Machine-learning estimates, not calculations

| compound | space group | case | theory | result |
|---|---|---|---|---|
| α-quartz SiO2 | - | first-neighbour pair formed by substitutional Ag on the Si site and one Y atom in place of a host Si atom | ML-estimated HSE06 | binding energy (positive if they attract) (Ag_Si(-3) + Y_Si(-1) → Ag_Si–Y_Si(-4)) -1.6 eV |
| monoclinic Ga2O3 | - | vacancy on the Ga site beside W substituting for Ga | ML-estimated HSE06 | complex binding energy, W_Ga(+2) + v_Ga(-2) → W_Ga–v_Ga(0) 3.38 eV |
| cubic CaF2 | - | 1NN complex of the F vacancy with Si at a site normally held by Ca | ML-predicted HSE06 | binding energy of the complex formed via Si_Ca(0) + v_F(+1) → Si_Ca–v_F(+1) 0.78 eV |
| α-Al2O3 | R-3c | complex of a N_O substitution and interstitial Cl | surrogate HSE06 | binding energy with pair and constituents neutral 2.19 eV |
| wurtzite GaN | - | nearest-neighbor pair of substitutional yttrium on the gallium sublattice and a selenium atom occupying a nitrogen site | ML-estimated HSE06 | binding energy, neutral complex from neutral partners -0.18 eV |
| InGaZnO4 | P2/m | nearest-neighbor pair of scandium on the gallium site and sulfur replacing an oxygen atom, an ordered alloy | ML-HSE06 | pair binding energy at total charge +5 0.3 eV |
| HfZrO4 | Pc | first-neighbour pair formed by a single Ge atom replacing Zr and substitutional Ba on the Hf site, an ordered alloy | ML-estimated HSE06 | association energy for Ba_Hf(0) + Ge_Zr(0) → Ba_Hf–Ge_Zr(0) 1.23 eV |
| silicon | - | Cr atom at an interstitial site beside a Pt_Si substitution | ML-HSE06 | binding energy (positive if they attract) (Pt_Si(-1) + Cr_i(+1) → Pt_Si–Cr_i(0)) 1.33 eV |
| diamond-cubic Ge | Fd-3m | one Ni atom in an interstitial position next to the O interstitial | ML-estimated HSE06 | binding energy associated with Ni_i(0) + O_i(0) → Ni_i–O_i(0) 0.37 eV |
| tetragonal SrTiO3 | - | As_O-P_O pair | surrogate HSE06 | binding energy (positive if they attract) (Fermi level at the host's own trapped hole's level) -4.68 eV |
| rutile GeO2 | - | Mg_Ge substitution beside substitutional Al on the Ge sublattice | ML-estimated HSE06 | complex binding energy for total charge -3 -0.84 eV |
| zinc-blende SiGe | - | sulfur replacing a germanium atom beside phosphorus in place of one germanium atom, an ordered alloy | estimated HSE06 | energy released by the reaction P_Ge(+1) + S_Ge(+2) → P_Ge–S_Ge(+3) -0.57 eV |
| monoclinic HfO2 | P21/c | N at a site normally held by O immediately neighbouring a single Mn interstitial | estimated HSE06 | defect-pair binding energy for N_O(-1) + Mn_i(-1) → N_O–Mn_i(-2) -0.03 eV |
| wurtzite AlN | - | vacant Al site beside a vacant Al site | ML-HSE06 | binding energy (positive if they attract) (v_Al(-1) + v_Al(-1) → v_Al–v_Al(-2)) 0.53 eV |
| rock-salt MgO | - | complex of Li at a site normally held by Mg and one N atom in place of a host O atom at nearest-neighbour separation | surrogate HSE06 | binding energy (attraction positive) for Li_Mg(-1) + N_O(+3) → Li_Mg–N_O(+2) 2.45 eV |
| bulk 2H-WS2 | - | C on S's site next to Li on W's site | ML-predicted HSE06 | binding energy (positive if they attract) (C_S(0) + Li_W(-1) → C_S–Li_W(-1)) 1.06 eV |